Learned estimates of DFT results for real and hypothetical materials (not calculations)

ML-r²SCAN+rVV10 run on TaN-ended ε-TaN-structured TaN(0001) with a Nb(110) overlayer (remark: this method failed a lab check) finished: work of separation (WoS) = 4.47 J m⁻²
ML-r²SCAN with HSE06 band edges run on EuMnSn2O6 (P-1), N on O's site (remark: further charges may be stable) finished: E(0/-) - E_VBM = 0.68 eV
ML-HSE06 run on orthorhombic Y₂ZrS₅ (0 0 1) (#62), from the bulk band edges finished: VBM depth below vacuum = 6.70 eV
ML-r²SCAN run on tetragonal SrTa₄Ti₄O₂₄ (#141) (remark: without LO-TO splitting) finished: highest optical phonon frequency at Γ = 1192 cm⁻¹
ML-r²SCAN run on Sr4As2S (I-42d), (001) surface finished: VBM depth below vacuum = 3.43 eV
ML-r²SCAN run on tetragonal La₂Ni₅SiB₂ (#127) finished: resistivity ρ at 300 K = 65 μΩ·cm
ML-r²SCAN run on tetragonal Ti₂RuIr₂Si₂ (#122) finished: high-frequency dielectric constant = 24.5
an ML model of a dielectric-dependent hybrid+SOC run on β-Al₀.₇₅In₀.₅Ga₀.₇₅O₃/β-(Al₀.₆₂₅Ga₀.₃₇₅)₂O₃, pseudomorphic on β-Al₀.₇₅Ga₁.₂₅O₃(2̄01) (remark: this method failed a lab check) finished: valence band offset ΔEv (positive if lower in β-Al₁.₂₅Ga₀.₇₅O₃) = 0.68 eV